Estimates from a network trained on simulations (not first-principles results):

With ML-HSE06 hybrid DFT, we obtain for Ni2SiAs (space group Pbca) a predicted band gap Eg of 0.00 eV.
With ML-r2SCAN meta-GGA, we obtain for a neutral vacant O site (VO) in ZnCuO2 (space group P4/mmm) (O-rich regime) a formation enthalpy of 2.48 eV.
Calculations on amorphous Si43Hf23Zn23Mg11 oxide with ML-r2SCAN+rVV10 (remark: a learned potential made the glass) yield a ΔEf of -2.91 eV atom⁻¹.
With ML-r2SCAN+rVV10, we obtain for amorphous Bi40La33Si27 oxide (remark: a learned potential made the glass) an elastic modulus (E) of 59 GPa.
Calculations on Ge at the P position (GeP) in ordered InAs0.75P0.25 (space group Pmm2) (at the defect's most favorable μ limit) with ML-r2SCAN+rVV10 with HSE06 band edges (remark: further charges may be stable) yield a formation energy for EF in the middle of the band gap of 0.70 eV.
Calculations on the (1 1 0) surface of Zn2Sc2O5 (space group C2/c) with ML-r2SCAN meta-GGA yield a specific surface energy of 1.08 J/m².
With an ML model of a dielectric-dependent hybrid+SOC, we obtain for the interface of β-Al0.25In0.5Ga1.25O3 with β-Al1.5In0.25Ga0.25O3, (010) orientation, at the in-plane lattice constant of β-Ga2O3 (remark: this method failed a lab check) a barrier height for electrons going from the first layer to the second layer of 1.29 eV.
With ML-r2SCAN+rVV10 with HSE06 band edges, we obtain for the cubic SrF2(110)/TiO2(100) [P42/mnm] interface a barrier height for holes going from the film to the substrate of -1.82 eV.
With ML-r2SCAN meta-GGA, we obtain for CaMn4Rh2Au (space group Pmn21) a heat of formation of -0.35 eV atom⁻¹.
With ML-r2SCAN with HSE06 band edges, we obtain for Ta at the Al position (TaAl) in LiAl3As2Se2 (space group P-4m2) (remark: further charges may be stable) a (+1/0) thermodynamic transition level above the valence band edge of 1.18 eV.
Calculations on the (021) surface of NiPt6Ga2 (space group C2/m) with ML-DFT (PBEsol) yield a specific surface energy of 1.79 J/m².
With ML-r2SCAN meta-GGA, we obtain for a neutral vacant O site (VO) in titanite-type CaTiGeO5 (space group P21/c) (O-rich regime) a formation enthalpy of 3.67 eV.